ML estimates for possibly hypothetical materials

At the ML-DFT (PBEsol) level, Au6Ba3BiHo2Ni5 (space group P4/mmm, #123) shows an E_f of -0.49 eV per atom.
At the ML-r2SCAN meta-GGA level, the (110) FeGa surface (space group Pm-3m, #221) shows an OH adsorption energy (r2SCAN) of -0.23 eV.
At the ML-r2SCAN+rVV10 with HSE06 band edges level, the monoclinic AlGa3N4(010) [wurtzite (11-20)]/monoclinic BiVO4(11-1) heterojunction shows a VBO (film relative to the substrate) of 0.55 eV.
According to ML-r2SCAN+rVV10 with HSE06 band edges, Ge vacancy in GeO (space group Pca21) (in the growth that favours it most) (remark: further charges may be stable) has a formation energy with the Fermi level at midgap of 0.60 eV.
According to ML-r2SCAN meta-GGA, a TiB/InP(100) Schottky junction has a specific interface energy γi of 0.66 J m-2.
According to ML-HSE06 hybrid DFT, Bi2NiO6 (space group P-31m, #162) has an estimated bandgap of 1.12 eV.
At the ML-r2SCAN+rVV10 level, the (11-20) ordered Ga0.25Al0.75As surface (space group R3m, #160) shows an ionisation energy of 5.53 eV.
According to ML-HSE06 with spin–orbit coupling, a MgSSe (81.25% Se)/HgCdS (50% Hg) heterostructure on InP(001) (remark: this method failed a lab check) has a VBO (first layer relative to the second layer) of -0.62 eV.
According to ML-r2SCAN+U, the (11-26) Ge3Li2MnO8 surface (space group R-3m, #166) has an ionisation energy of 4.94 eV.
According to ML-r2SCAN with HSE06's shift, a-Te0.55Al0.21B0.18Ta0.06O0.734N0.734 (remark: a learned potential made the glass; this method failed a lab check) has an estimated optical band gap (Tauc) of 2.65 eV.
At the ML-r2SCAN+rVV10 with HSE06 band edges level, Ni(001)/CuAlO2(01−12) shows a Schottky barrier Φn of 1.86 eV.
According to ML-r2SCAN+rVV10 with HSE06 band edges, the monoclinic Nb2O5(001)/TiO2(112) (I4_1/amd) heterojunction has a VBO (film relative to the substrate) of -0.18 eV.